These calculated values have been blurred a little, so none is exact

Task: estimate the approximate DFT-r2SCAN result for C diffusing interstitially in ZrO2 in #14 (monoclinic, +4 charge state).
Answer: E_m along [0 0 1] 0.92 eV

Q: What does approximate DFT-r2SCAN give for Mo diffusing interstitially in TiO2 in #136 (rutile, +6 charge state) (remark: r2SCAN's barrier changed by +0.97 eV from the smaller supercell to the larger, so it may not be converged in the cell's size)?
A: The E_m along [1 -1 0] is 0.93 eV.

Task: estimate the approximate DFT-r2SCAN result for vanadium migration by the interstitial mechanism in BN in P63/mmc (hexagonal, charge +2, unpaired electrons: 3).
Answer: migration barrier in the (0 0 1) plane 1.48 eV

Q: What does approximate DFT-r2SCAN give for Ag diffusing interstitially in Cu2O in #224 (cuprite, neutral, unpaired electrons: 1) (remark: The search reached its limit of time before it had tried every likely hop, so a lower path is likelier than usual; The lowest form's or the saddle's largest moves, in the smaller cell and then in HSE06, add up to over 0.8 Å, so HSE06's value is less sure)?
A: The 3D migration energy barrier E_m is 0.24 eV.